These notes report only estimates from a machine-learned model of what the named methods would give, not calculations or measurements. Some random noise has been added.

Note on a single vanadium atom replacing Si as a nearest neighbour of interstitial Li in SiGe (F-43m) (remark: all defects neutral): pairwise binding energy with ML-predicted HSE06 is 0.8 eV.
Estimated neutral-pair binding energy for a single Fe atom replacing Si and the Sc interstitial on neighbouring sites in SiGe (F-43m) (ML-predicted HSE06): 2.1 eV.
The ML-predicted HSE06 association energy (energy released on pairing, with all species neutral) for Sb on the Ge sublattice directly beside the Ge monovacancy in SiGe (F-43m) is about 1.86 eV.
Applied to a single Mo interstitial trapped by a dopant-vacancy complex of composition Te2V in Si, ML-predicted HSE06 gives the neutral-interstitial binding energy as 1.95 eV.
The short answer is that the ML-predicted HSE06 complex binding energy (sum of the two neutral formation energies minus that of the neutral pair) for the Ta_Si substitutional defect with the N_i defect as its nearest neighbour in silicon is 2.50 eV.
With exchange and correlation described by ML-predicted HSE06, the total binding energy (energy released on assembling the neutral cluster from isolated neutral defects) for the dopant-decorated vacancy AlP2V in Si (Fd-3m) is 4.63 eV.
Turning to substitutional Pt adjacent to a single Al interstitial in Ge (Fd-3m), the ML-predicted HSE06 association energy (energy released on pairing, with all species neutral) amounts to about 2.0 eV.
Note on a dopant-vacancy complex of composition N3SeV in germanium: total complex binding energy (summed formation energies of the neutral constituents minus that of the neutral cluster) with ML-predicted HSE06 is 7.5 eV.
Result for a single SbBe2V defect in germanium (remark: all defects neutral), ML-predicted HSE06 level, overall binding energy: 3.1 eV.
We report the ML-predicted HSE06 binding energy for the Na-on-Si substitution as a nearest neighbour of an interstitial Pd atom in SiGe, ordered as zinc blende (the real alloy is random) (remark: all defects neutral) as 2.51 eV.
Modelling a monovacancy with one S substituted in its first shell in silicon after capturing the Li_i defect with ML-predicted HSE06, one finds that the capture energy (drop in energy on adding one neutral interstitial to the neutral cluster) is 2.1 eV.
Going by ML-predicted HSE06, the binding energy (drop in energy from two distant neutral defects to one neutral pair) for the nearest-neighbour pair of Cu at an interstitial site and substitutional Sb in Ge should be 0.2 eV.
With exchange and correlation described by ML-predicted HSE06, the total complex binding energy (summed formation energies of the neutral constituents minus that of the neutral cluster) for a vacancy with one As and two P on neighbouring lattice sites in Ge is about 4.6 eV.
ML-predicted HSE06 predicts the binding energy (neutral pair relative to its separate neutral parts, positive if bound) for the nearest-neighbour pair of Hf at an interstitial site and the Zr_Si substitutional defect in Si to be 1.19 eV.
System: Ge with the H_i defect sitting right next to a single O atom replacing Ge; functional: ML-predicted HSE06; pair stabilization energy (energy saved by combining two neutral defects into a neutral complex): about 2.0 eV.
For a dopant-vacancy complex of composition Mg3V in germanium with an interstitial O atom attached (remark: all defects neutral), we find the ML-predicted HSE06 interstitial-to-cluster binding energy to be 4.18 eV.
We consider Cu on the Si sublattice and the S-on-Ge substitution on neighbouring sites in SiGe, ordered as zinc blende (the real alloy is random) (remark: all defects neutral), for which the ML-predicted HSE06 binding energy is 2.6 eV.
With exchange and correlation described by ML-predicted HSE06, the defect-defect binding energy for the F_Si substitutional defect and interstitial Ag on neighbouring sites in SiGe (remark: all defects neutral) is 2.1 eV.
